At the ML-r2SCAN+U shifted to the HSE06 gap level, monoclinic TlCeP4O12 in C2/c shows an energy at which direct absorption first reaches 1 per micrometre of 6.73 eV.
At the ML-r2SCAN+rVV10 shifted to the HSE06 gap level, Fr4Li2Ga7F27 in P21/c shows an energy at which direct absorption first reaches 1 per micrometre of 7.94 eV.